Surrogate-model predictions

ML-predicted r2SCAN+rVV10 gives a Cr2AlC(0001)/Au(110) junction a work of separation of 3.38 J/m^2.